Estimates, from a fitted model

Update: CaPb₂ ML-estimated melting point is 920 K.
Sample: GaAgGe₃S₈. Known ML-estimated fusion temperature: 915 kelvin.
Rb₂SeI₆ sample notes — ML-estimated melting temperature should be 690 kelvin.